ML-DFT-r2SCAN predicts that the tetragonal Hf2Zr3ScN3 (113) surface (space group P4/mmm, tetragonal) has a γ_surf of 1.92 J/m^2.
ML-r2SCAN+rVV10 gives the monoclinic Tl5Mg2Te5 (110) surface (space group P2/m, monoclinic) a γ_surf of 0.30 J/m^2.
ML-DFT-r2SCAN gives the monoclinic Hf2Ta2Ti13N18 (101) surface (space group C2/c, monoclinic) a γ_surf of 1.50 J/m^2.
ML-DFT-PBEsol predicts that the orthorhombic BaIn2Te4 (111) surface (space group Pnma, orthorhombic) has a γ_surf of 0.36 J/m^2.
ML-DFT-r2SCAN gives the (100) surface of BaY2Si2S8 (space group Cc) a γ_surf of 0.41 J/m^2.
ML-DFT-r2SCAN predicts that the (130) surface of La3Bi5O12 (space group C2/m) has a γ_surf of 0.40 J/m^2.
ML-r2SCAN+rVV10 gives the monoclinic ScSiBi4 (012) surface (space group P21/m, monoclinic) a γ_surf of 0.49 J/m^2.
ML-DFT-r2SCAN predicts that the orthorhombic LuFe2Si2 (210) surface (space group Pbcm, orthorhombic) has a γ_surf of 1.85 J/m^2.
ML-DFT-r2SCAN predicts that the trigonal Zr3C2As2 (11-20) surface (space group P-3m1, trigonal) has a γ_surf of 1.51 J/m^2.
ML-r2SCAN+rVV10 gives the tetragonal NaRe6SiP8 (201) surface (space group P4/mmm, tetragonal) a γ_surf of 1.61 J/m^2.
ML-r2SCAN+rVV10 predicts that the monoclinic BaYCuSe3 (10-2) surface (space group P21/m, monoclinic) has a γ_surf of 0.64 J/m^2.
ML-DFT-r2SCAN predicts that the (001) surface of YOs2B2 (space group I4/mmm) has a γ_surf of 1.91 J/m^2.
ML-DFT-r2SCAN predicts that the hexagonal Y4TaO2 (10-10) surface (space group P63/mmc, hexagonal) has a γ_surf of 1.05 J/m^2.
ML-DFT-r2SCAN predicts that the rhombohedral Ba2Mg12Al5 (0001) surface (space group R-3m, rhombohedral) has a γ_surf of 0.67 J/m^2.
ML-DFT-PBEsol predicts that the cubic AuZr2 (110) surface (space group Fm-3m, cubic) has a γ_surf of 1.81 J/m^2.
ML-DFT-r2SCAN gives the tetragonal NbCo3 (112) surface (space group I4/mmm, tetragonal) a γ_surf of 2.51 J/m^2.